Within ML-r2SCAN+rVV10 and r2SCAN, Ac4TeSe7S4 (P-421m) is found to have an effective LO phonon energy ħω_LO of 21.3 meV.
CaNa2S2 (P-3m1, no. 164) was studied in ML-DFT-r2SCAN, where its effective LO phonon energy ħω_LO equals 39.0 meV.
Within ML-DFT-r2SCAN, SrAlGeH (P3m1) is found to have an effective LO phonon energy ħω_LO of 40.8 meV.
Within ML-DFT-r2SCAN, BaCaGe5N6 (Pnnm, no. 58) is found to have an effective LO phonon energy ħω_LO of 48.2 meV.